According to ML-r2SCAN+rVV10, non-crystalline NbCaPTiO$_{x}$ (Nb:Ca:P:Ti = 82:9:5:4) (remark: a learned potential made the glass) has a gravimetric density of 4.1 g cm⁻³. According to ML-r2SCAN+rVV10, non-crystalline Nb$_{0.36}$W$_{0.35}$Ti$_{0.29}$O$_{x}$ (remark: a learned potential made the glass) has a gravimetric density of 4.6 g cm⁻³. According to ML-r2SCAN+rVV10, non-crystalline Si-Ti-O-N (cation ratio Si:Ti = 92:8, N/(N+O) = 0.75) (remark: a learned potential made the glass) has a gravimetric density of 3.0 g cm⁻³. According to ML-r2SCAN+rVV10, amorphous Hf54Ta33Ba13 oxide (remark: a learned potential made the glass) has a gravimetric density of 8.3 g cm⁻³.